# Values estimated by a neural network for known or invented materials

Formula, Symmetry, Functional, Remark, Result
H3Gd(CO3)3, "Cm, #8", ML-r2SCAN, -, bulk modulus 50.8 GPa
amorphous N63Mg23K14 oxide, -, ML-r2SCAN, a learned potential made the glass, static dielectric constant 7.06